Estimates, from a fitted model

Columns: ML-estimated transverse sound velocity v_T [km/s]; ML-estimated melting temperature [kelvin]; ML-estimated thermal conductivity κ [W/(cm K)]; ML-estimated bulk modulus [GPa]; ML-estimated Debye temperature θ_D [kelvin]
Tl0.75Cd0.25 0.74 510 0.406 34.6 85
Hf0.11Zr0.89Ge2 3.15 1654 0.143 118 400
CaB2H13Sb3 1.75 533 0.0154 16.3 230
HoPtSb 2.35 2014 0.0300 125 260
Bi0.7P0.3 1.41 605 0.064 37.4 150
Cs2K2TcF8 1.72 889 0.0077 29.9 220
HfGaCuGeSe3 2.09 1228 0.0107 51 230
Dy3AsO7 3.07 2088 0.0191 146 430
V4Sb5.74Si6.26 [Im-3] 3.38 1401 0.094 108 400
FCl 1.46 176 0.0177 7.7 170
CePbRu [No. 189] 1.87 1411 0.0176 86 190
Sr3Rh(CBi)3 1.86 1274 0.0411 47.7 190
Mg2Si0.49Sn0.375Ba0.125Bi0.01 3.50 1191 0.0214 45.7 400
NiGa2Se4 [No. 164] 2.01 1206 0.0397 38.9 210
K8Zn8.98Cu9.02Sb28 1.86 836 0.083 39.0 210
Ta2Ti3Co 2.11 1698 0.124 154 280